- amorphous SiO2/HfO2 with an oxide layer of 75% Ce and 25% Th: ML-r2SCAN (remark: a learned potential made the glass; this method failed a lab check; the HfO2 is largely crystalline) V$_{th}$ shift -0.47 V
- GaAsO$_4$·H$_2$O [C2/c]: ML-r2SCAN E$_{form}$ -1.5 eV per atom
- Ba-Y-Co-Cu compound Ba$_{14}$Y$_2$Co$_2$Cu$_7$ [R$\bar{3}$m]: ML-r2SCAN predicted electronic band gap 0.0 eV
- beryllium europium manganese oxide (BeEu$_2$Mn$_2$O$_8$) [P$\bar{1}$]: ML-r2SCAN CBM effective mass 15 m_e
- α-MoB (001)/hexagonal CdSe (10$\bar{1}$0) interface: ML-r²SCAN+rVV10 (remark: this method failed a lab check) work of separation 1.1 J m-2
- Ag2InGe [Cmmm]: ML-r2SCAN bare plasma frequency ω$_{pl}$ 7.4 eV
- K-Li-Ti-Pt compound KLiTi$_2$Pt$_4$ [C2/m], (11$\bar{2}$) facet: ML-r²SCAN+rVV10 surface energy per unit area 1.0 J m-2
- strontium zinc silicide (Sr$_3$ZnSi$_2$) [P2$_1$/c], neutral zinc vacancy (VZn), Zn-rich growth conditions: ML-r2SCAN formation enthalpy 1.4 eV
- Ta-Co compound TaCo$_2$ [P4/mmm], (110) facet: ML-RPBE DFT-RPBE adsorption energy E$_{ads}$ of H -0.7 eV
- a-Al$_{0.63}$Si$_{0.37}$O$_{1.685}$: ML-r²SCAN with HSE06's shift (remark: a learned potential made the glass; this method failed a lab check) predicted optical band gap (Tauc) 6.1 eV
- CsTmS2 [R-3m], F on S's site: ML-r²SCAN+rVV10 with HSE06 band edges (remark: further charges may be stable; 4f levels left out) ε(0/+1) − E$_v$ 3.0 eV
- bilayer FeSnS3: ML-r²SCAN+rVV10 (remark: this method failed a lab check) work of separation 0.31 J m-2
- C$_5$H$_5$N$_2$NaO$_4$ [P$\bar{1}$], T/K = 300: ML-r2SCAN monoisotopic lattice thermal conductivity 1.5 W/mK
- Ba4ZrAs4 [P-1]: ML-HSE06 predicted electronic band gap 1.5 eV
- Hf6GeBi2 [P-62m], (10-10) surface: ML-r2SCAN E$_{ad}$ of O using r²SCAN -3.7 eV
- a-ZrO$_2$ covered by Al$_3$Co: ML-r2SCAN (remark: a learned potential made the glass) work of separation W$_{sep}$ without relaxation 1.9 J m-2